Values estimated by a neural network for materials that may not exist (not first-principles results).

## Si(100)/NbCr₂ interface
ML-r²SCAN with HSE06 band edges results
remark: this method failed a lab check
Ec − EF at the interface: 0.45 eV

## ZnO(0001)/Ti₃Au interface
ML-r²SCAN with HSE06 band edges results
remark: this method failed a lab check
Ec − EF at the interface: -0.67 eV

## β-Ga₂O₃(001)/Pt₃Pb interface
ML-r²SCAN with HSE06 band edges results
remark: this method failed a lab check
Ec − EF at the interface: 1.16 eV

## InGaP₂(001)/TaRu interface
ML-r²SCAN with HSE06 band edges results
remark: this method failed a lab check
Ec − EF at the interface: 0.78 eV